Fe3GeSn2P6O24 (space group #146); ML-r²SCAN+U; conduction-band effective mass parallel to the ab plane: 17.8 m_e
cubic RbHgF3(110)/α-CaF2(111) heterostructure; ML-r²SCAN+rVV10 with HSE06 band edges; CBO (film − the substrate): -4.92 eV
PtFeNiSc (space group #47); ML-r²SCAN; R(650 nm): 60.6 %
ZnGa4Ba5 (space group #123); ML-r²SCAN; αs (opaque sample): 35.0 %
IrInVGd2O7 (space group #14); ML-r²SCAN+U shifted to the HSE06 gap; estimated optical absorption onset relative to Eg: 0.095 eV
Mn3Ti3BN7 (space group #1), at 300 K; ML-r²SCAN; κ_lat (c axis): 11.7 W/m·K
InZn2Ba (space group #160); ML-r²SCAN; interband contribution to ε2 at 1.5 eV: 18.2
MgBiTeO6 (space group #163); ML-r²SCAN; reflectivity at the bottom of the spectral dip: 11.6 %
YMgPt2Al2 (space group Pmm2); ML-r²SCAN (remark: probably metallic, and in good metals electrons carry most of the heat); κ_min: 0.708 W/m·K
Ti3Mg2O8 (space group #212); ML-r²SCAN; constant-volume specific heat capacity at 298 K: 0.737 kJ/(kg K)
Al2NaCsF8 (space group #148); ML-r²SCAN+rVV10 shifted to the HSE06 gap; Δn at 589 nm: 0.0022
NiCa2Se4O10Cl2 (space group #2); ML-r²SCAN+U and HSE06; refractive index n: 1.80